Surrogate-model predictions

{"compound": "film of Rh(100) on AgLaOS(001)", "method": "ML-estimated r²SCAN+rVV10", "remark": "this method failed a lab check: work of separation", "separation work [J m-2]": 1.95}
{"compound": "film of Nb3Si2(100) on Sr2Si(100)", "method": "ML-estimated r²SCAN+rVV10", "remark": "this method failed a lab check: work of separation", "separation work [J m-2]": 1.71}
{"compound": "SrMoO3(110)/Be(0001) interface", "method": "ML-estimated r²SCAN+rVV10", "remark": "this method has passed no lab check, and failed one on pairs that react", "ideal work of separation (W_sep) [J m-2]": 2.15}
{"compound": "film of W2B(211) on W5Si3(110)", "method": "ML-estimated r²SCAN+rVV10", "separation work [J m-2]": 5.21}
{"compound": "film of PtSe2(0001) on BaMoO3(111)", "method": "ML-estimated r²SCAN+rVV10", "separation work [J m-2]": 1.71}
{"compound": "Pm-3m LaSn3(110) on P-6m2 MoP(10-10)", "method": "ML-estimated r²SCAN+rVV10", "separation work [J m-2]": 1.94}
{"compound": "film of PaAs2(001) on SnS(100)", "method": "ML-estimated r²SCAN+rVV10", "remark": "this method failed a lab check: work of separation", "separation work [J m-2]": 0.47}
{"compound": "film of MnPt(001) on CoSn2(101)", "method": "ML-estimated r²SCAN+rVV10", "separation work [J m-2]": 2.61}
{"compound": "film of NiSi(011) on TiSe(10-10)", "method": "ML-estimated r²SCAN+rVV10", "separation work [J m-2]": 1.2}
{"compound": "film of RbTmS2(10-14) on Te2O5(001)", "method": "ML-estimated r²SCAN+rVV10", "separation work [J m-2]": 0.65}
{"compound": "Pbca ZnSb(100) on I-42m Cu2CdSnS4(001)", "method": "ML-estimated r²SCAN+rVV10", "separation work [J m-2]": 0.44}
{"compound": "film of SrTl(111) on Fe(100)", "method": "ML-estimated r²SCAN+rVV10", "separation work [J m-2]": 1.92}
{"compound": "film of Zr2InN(0001) on TiO2(110) [P4_2/mnm]", "method": "ML-estimated r²SCAN+rVV10", "remark": "this method failed a lab check: work of separation", "separation work [J m-2]": 3.75}
{"compound": "P63/mmc Pm(0001) on Pmn21 Ag3PS4(010)", "method": "ML-estimated r²SCAN+rVV10", "remark": "this method failed a lab check: work of separation", "separation work [J m-2]": 2.74}
{"compound": "P41212 Ti5Si4(101) on R-3m CuCrO2(1-102)", "method": "ML-estimated r²SCAN+rVV10", "remark": "this method failed a lab check: work of separation", "separation work [J m-2]": 2.15}
{"compound": "film of V2AlC(0001) on Si3Ge(110) [diamond structure (100)]", "method": "ML-estimated r²SCAN+rVV10", "remark": "this method failed a lab check: work of separation", "separation work [J m-2]": 3.93}
{"compound": "film of Pd5B2(100) on LaZn(110)", "method": "ML-estimated r²SCAN+rVV10", "separation work [J m-2]": 3.11}
{"compound": "film of Hf(0001) on Sr2Ta2O7(010)", "method": "ML-estimated r²SCAN+rVV10", "remark": "this method failed a lab check: work of separation", "separation work [J m-2]": 1.9}
{"compound": "Pm-3m CuAu3(110) on Fm-3m ScS(100)", "method": "ML-estimated r²SCAN+rVV10", "separation work [J m-2]": 1.71}
{"compound": "Pm-3m YbIn(111) on Fm-3m Au(111)", "method": "ML-estimated r²SCAN+rVV10", "separation work [J m-2]": 2.54}
{"compound": "film of CeO2(110) on AlSb(110)", "method": "ML-estimated r²SCAN+rVV10", "separation work [J m-2]": 0.85}
{"compound": "film of CuTe(001) on ErAs(100)", "method": "ML-estimated r²SCAN+rVV10", "separation work [J m-2]": 0.52}
{"compound": "film of Nb5Se4(100) on Nb2B3(010)", "method": "ML-estimated r²SCAN+rVV10", "separation work [J m-2]": 1.91}
{"compound": "film of Mo3Al2C(110) on CuInS2(110)", "method": "ML-estimated r²SCAN+rVV10", "remark": "this method failed a lab check: work of separation", "separation work [J m-2]": 2.13}
{"compound": "Pnma SrH2(100) on Pnma Ca2Si(001)", "method": "ML-estimated r²SCAN+rVV10", "separation work [J m-2]": 0.82}
{"compound": "film of CuAl(001) on orthorhombic CaSnO3(010)", "method": "ML-estimated r²SCAN+rVV10", "remark": "this method failed a lab check: work of separation", "separation work [J m-2]": 2.28}
{"compound": "film of TiTc(110) on trigonal SiO2(10-10)", "method": "ML-estimated r²SCAN+rVV10", "remark": "this method failed a lab check: work of separation", "separation work [J m-2]": 3.29}
{"compound": "V-terminated V3Si(001)/Pb(111) interface", "method": "ML-estimated r²SCAN+rVV10", "remark": "this method has passed no lab check, and failed one on pairs that react", "ideal work of separation (W_sep) [J m-2]": 2.14}
{"compound": "film of CuInSe2(101) on KHoS2(0001)", "method": "ML-estimated r²SCAN+rVV10", "separation work [J m-2]": 0.28}
{"compound": "Fm-3m YH2(110) on Ibam Ba2ZnSb2(010)", "method": "ML-estimated r²SCAN+rVV10", "remark": "this method failed a lab check: work of separation", "separation work [J m-2]": 0.83}
{"compound": "F-43m SiGe(110) on P-43m Cu3NbSe4(110)", "method": "ML-estimated r²SCAN+rVV10", "separation work [J m-2]": 1.05}
{"compound": "film of Pt(100) on Al4C3(0001)", "method": "ML-estimated r²SCAN+rVV10", "remark": "this method failed a lab check: work of separation", "separation work [J m-2]": 2.9}